Rough figures, taken from calculations and perturbed at random

Compound	Symmetry	System	Functional	Remark	Result
diamond cubic Si	Fd-3m	Sb on Si's site next to interstitial Si	approximate HSE06	-	binding energy (positive if they attract) (Sb_Si(+1) + Si_i(+1) → Sb_Si–Si_i(+2)) -0.87 eV
baddeleyite (ZrO2)	-	C-Ca pair (C_O–Ca_Zr)	approximate HSE06	-	binding energy (positive if they attract) (C_O(+1) + Ca_Zr(-2) → C_O–Ca_Zr(-1)) 0.87 eV
monoclinic HfO2	-	F-Sc pair (F_O–Sc_Hf)	approximate HSE06	-	binding energy (positive if they attract) (F_O(+1) + Sc_Hf(-1) → F_O–Sc_Hf(0)) 0.49 eV
zinc-blende GaAs	F-43m	C on As's site next to interstitial Li	approximate HSE06	-	binding energy (positive if they attract) (between neutral defects) 1.49 eV
wurtzite GaN	P63mc	Be-F pair (Be_Ga–F_i)	approximate HSE06	Be_Ga–F_i can rearrange into a lower defect; F_i can rearrange into a lower defect	binding energy (positive if they attract) (between neutral defects) 2.27 eV
α-quartz SiO2	P3221	C on O's site next to interstitial K	approximate HSE06	-	binding energy (positive if they attract) (C_O(-2) + K_i(+1) → C_O–K_i(-1)) 3.89 eV